Rough figures, taken from calculations and perturbed at random

Q: What does approximate HSE06 give for the Ga monovacancy next to a single Zn atom replacing Ga in wurtzite GaN (remark: Zn_Ga–v_Ga(+1) can rearrange into a lower defect; the host may rearrange around Zn_Ga–v_Ga(+1); Zn_Ga–v_Ga can rearrange into a lower defect)?
A: The binding energy (positive if they attract) (Fermi level at the valence band's top) is 1.46 eV.

Q: What does approximate HSE06 give for Ca on Al's site next to Hf on Al's site in wurtzite AlN (P63mc)?
A: The binding energy (attraction positive) for Ca_Al(-1) + Hf_Al(+1) → Ca_Al–Hf_Al(0) is 0.79 eV.

Task: estimate the approximate HSE06 result for In at a site normally held by Ga next to one Mg atom in place of a host Ga atom in zinc-blende GaAs.
Answer: neutral-state association energy 0.26 eV

Q: What does approximate HSE06 give for S on the O site beside Ge at a Ga site in monoclinic Ga2O3?
A: The Fermi-level-dependent binding energy at the conduction band's bottom is -0.04 eV.

Task: estimate the approximate HSE06 result for Al occupying one Y site immediately neighbouring substitutional Ge on the Y site in bixbyite Y2O3 (remark: some electrons of Al_Y–Ge_Y(-3) may be the host's own; some electrons of Ge_Y(-3) may be the host's own).
Answer: binding energy (positive if they attract) (Al_Y(0) + Ge_Y(-3) → Al_Y–Ge_Y(-3)) 0.28 eV

Q: What does approximate HSE06 give for a vacancy on the Ge sublattice immediately neighbouring the In_Ge substitutional defect in germanium?
A: The charge-conserving binding energy for In_Ge(-1) + v_Ge(0) → In_Ge–v_Ge(-1) is 1.68 eV.

Q: What does approximate HSE06 give for the first-neighbour pair formed by substitutional Mg on the Sc site and Al occupying one Sc site in C-type Sc2O3?
A: The binding energy (positive if they attract) (Al_Sc(0) + Mg_Sc(-1) → Al_Sc–Mg_Sc(-1)) is -0.24 eV.

Q: What does approximate HSE06 give for the Hf_In-Hf_In pair in bixbyite In2O3?
A: The charge-conserving binding energy for Hf_In(+1) + Hf_In(+1) → Hf_In–Hf_In(+2) is -0.37 eV.

Q: What does approximate HSE06 give for the first-neighbour pair formed by interstitial H and Ti at a site normally held by Hf in HfO2 (Pca21) (remark: some electrons of Ti_Hf–H_i(-6) may be the host's own; Ti_Hf–H_i(-6) may not be converged)?
A: The binding energy of the -6 complex is 0.28 eV.

Task: estimate the approximate HSE06 result for substitutional F on the O sublattice next to La replacing a Hf atom in HfZrO4 (Pc) (an ordered alloy).
Answer: binding energy (positive if they attract) (F_O(-1) + La_Hf(-1) → F_O–La_Hf(-2)) -0.04 eV

Q: What does approximate HSE06 give for a nearest-neighbor pair of substitutional Mg on the Al sublattice and Hf replacing an Al atom in alpha-Al2O3 (R-3c)?
A: The binding energy (attraction positive) for Hf_Al(-1) + Mg_Al(-1) → Hf_Al–Mg_Al(-2) is -0.28 eV.

Q: What does approximate HSE06 give for the nearest-neighbour pair of the V_C defect and a single As atom replacing C in diamond?
A: The pair binding energy (As_C(+1) + v_C(-2) → As_C–v_C(-1)) is 10.84 eV.

Q: What does approximate HSE06 give for C in place of one Si atom paired with Ga on the Si site in α-quartz SiO2 (remark: the host may rearrange around C_Si–Ga_Si(+1))?
A: The binding energy at E_F = the valence band's top is 0.49 eV.

Task: estimate the approximate HSE06 result for a vacant C site beside substitutional N on the C sublattice in 3C-SiC.
Answer: binding energy (positive if they attract) (N_C(+1) + v_C(0) + 2 e⁻ → N_C–v_C(-1)) 0.86 eV

Q: What does approximate HSE06 give for a single P vacancy and the Cd-on-Ga substitution side by side in cubic GaP (remark: v_P can rearrange into a lower defect)?
A: The complex binding energy for total charge -1 is 0.93 eV.

Task: estimate the approximate HSE06 result for silver on the zinc site paired with a sulfur atom occupying an oxygen site in wurtzite ZnO (remark: the host may rearrange around S_O(+2)).
Answer: pair binding energy (Ag_Zn(+1) + S_O(+2) → Ag_Zn–S_O(+3)) 2.65 eV